Estimated by a model fitted to DFT

formula	symmetry	system	functional	result
monoclinic ZrO2	P21/c	Si on O's site next to interstitial N	ML-predicted HSE06 hybrid DFT	binding energy of the complex (energy cost of separating the pair) for Si_O⁻² + N_i⁻² ⇌ (Si_O–N_i)⁻⁴ -0.48 eV
wurtzite gallium nitride	P6_3mc	Ca–N defect pair (Ca_Ga–N_i)	surrogate HSE06 hybrid DFT	binding energy of the complex (energy cost of separating the pair) for Ca_Ga⁻¹ + N_i⁺¹ ⇌ (Ca_Ga–N_i)⁰ 0.91 eV